Estimates for ideal, clean interfaces

formula & method & remark & ideal work of separation [J/m2] \\
\hline
MnPt(101) [P4/mmm]/Ti$_2$N(110) [P4$_2$/mnm] interface & surrogate r2SCAN+rVV10 & - & 3.77 \\
Ac(111) [Fm$\bar{3}$m]/NiGe(101) [Pnma] interface & surrogate r2SCAN+rVV10 & - & 2.8 \\
I41/a SrWO4(001) on F-43m ZnS(100) & surrogate r2SCAN+rVV10 & - & 0.85 \\
WN(0001) [P$\bar{6}$m2]/NiTe$_2$(0001) [P$\bar{3}$m1] interface & surrogate r2SCAN+rVV10 & - & 2.27 \\
BaTiO$_3$(100) [Amm2]/Co$_3$O$_4$(100) [Fd$\bar{3}$m] interface & surrogate r2SCAN+rVV10 & - & 2.38 \\
MnIr(112) [P4/mmm]/MgPd(111) [Pm$\bar{3}$m] interface & surrogate r2SCAN+rVV10 & - & 3.54 \\
Cd(10$\bar{1}$0) [P6$_3$/mmc]/Hf(10$\bar{1}$0) [P6$_3$/mmc] interface & surrogate r2SCAN+rVV10 & - & 2.67 \\
Ce(001) bonded to Ta-terminated aluminium diboride-structured TaB$_2$(0001) & surrogate r2SCAN+rVV10 & this method has passed no lab check, and failed one on pairs that react & 3.52 \\
Pt$_2$Ge$_3$(201) [Pnma]/TaS$_3$(10$\bar{2}$) [P2$_1$/m] interface & surrogate r2SCAN+rVV10 & - & 0.69 \\
Ti(0001) [P6$_3$/mmc]/ZnSb(010) [Pbca] interface & surrogate r2SCAN+rVV10 & this method failed a lab check: work of separation & 2.43 \\
Re(0001) [P6$_3$/mmc]/Cs$_2$GeF$_6$(111) [Fm$\bar{3}$m] interface & surrogate r2SCAN+rVV10 & this method failed a lab check: work of separation & 0.32 \\
Sc$_2$C(0001) [P$\bar{3}$m1]/NaBr(100) [Fm$\bar{3}$m] interface & surrogate r2SCAN+rVV10 & this method failed a lab check: work of separation & 0.51 \\